Output of a DFT surrogate for possibly hypothetical materials (not calculations)

ML-r2SCAN+rVV10 run on Bi(0001) coating on SrVO3(110) (remark: this method failed a lab check) finished: work of separation = 0.39 J/m²
an ML model of a dielectric-dependent hybrid + SOC run on LaLuO3/Bi0.5La0.5InO3 heterojunction, strained to Y0.5Bi0.5Al0.25Sc0.75O3 (001) (remark: this method failed a lab check) finished: hole barrier from the first layer into the second = -0.29 eV
ML-r2SCAN with HSE06 band edges run on Sc3InSe6 (space group C222), point defect Br(Se) (remark: further charges may be stable) finished: transition level above valence band (0/-1) = 1.70 eV
ML-r2SCAN meta-GGA run on Ba2CaCu2 (space group Pm) finished: shear modulus = 8.8 GPa